Q: What does ML-r2SCAN meta-GGA give for the (11-20) facet of Ru1 Te1 Zr1 [#160]?
A: The specific surface energy is 1.3 J/m².

Task: estimate the ML-DD-RSH-CAM result for a substitutional Mg impurity at the Ga site (Mg_Ga) in Ag1 Ga1 S4 Sn1 [#82] (remark: further charges may be stable).
Answer: acceptor ionization energy (0/1−) 0.7 eV

Q: What does ML-r2SCAN meta-GGA give for Ca1 In2 Mg1 O5 [#55]?
A: The me* is 0.3 m_0.

Q: What does an ML model of a dielectric-dependent hybrid + SOC give for β-Ga₀.₅Al₁.₅O₃/β-Ga₀.₇₅Al₁.₂₅O₃ on a (001) β-Al₁.₅In₀.₅O₃ substrate (remark: this method failed a lab check)?
A: The CBO (β-Al₁.₂₅Ga₀.₇₅O₃ − β-Al₁.₅Ga₀.₅O₃) is -0.2 eV.